# A fitted model's guesses for materials that may not exist (not calculations)

ML-r2SCAN gives Tl4Ni3F10 (space group I4/mmm, no. 139) a hole mass of 3.4 m0.

ML-rev-vdW-DF2 predicts that Y2InSe(001) surface (space group Cmcm, no. 63) has a surface energy γ of 0.98 J/m².

ML-r²SCAN with hybrid band edges gives a film of B0.7Sr0.3O1.35 on MoS2 monolayer (remark: a learned potential made the glass; this method failed a lab check) a CBO (insulator minus the semiconductor) of 3.56 eV.

ML-r²SCAN+rVV10 with HSE06 band edges gives Ir(001) bonded to fluorite-structured BaF2(111) an n-type SBH of 4.16 eV.

ML-r2SCAN predicts that the Ca3Au–ZrO2 interface (remark: a learned potential made the glass; this method failed a lab check) has an effective work function of 3.55 eV.

ML-r2SCAN gives AlSi3N5 (space group Imm2, no. 44) an average linear thermal expansion coefficient at 300 K of 2.0 ppm/°C.

ML-r²SCAN+rVV10 predicts that BaLaAuSe3 (space group R3, no. 146) has an electron effective mass m* of 0.55 m0.

ML-r2SCAN gives Rb2CdP2O7 (space group P2_1/c, no. 14) a total (electronic + ionic) dielectric constant of 6.8.